Estimates for ideal, clean interfaces

Calculations on P-6m2 WC(10-10) on 6H SiC(10-10) with surrogate r2SCAN+rVV10 (remark: this method failed a lab check: work of separation) yield an interfacial work of separation of 3.2 J m⁻².
With surrogate r2SCAN+rVV10, we obtain for the Os(0001)/Zr-terminated SrZrO3(010) interface (remark: this method failed a lab check: a work of adhesion's change between two substrates) an interfacial work of separation of 1.7 J m⁻².
With surrogate r2SCAN+rVV10, we obtain for Au(001) on AlPO4(10−12) (berlinite structure) (remark: this method failed a lab check: a work of adhesion's change between two substrates) an interfacial work of separation of 0.4 J m⁻².
With surrogate r2SCAN+rVV10, we obtain for Pm-3m Ni3Si(100) on C2/m TaAs2(10-1) an interfacial work of separation of 3.2 J m⁻².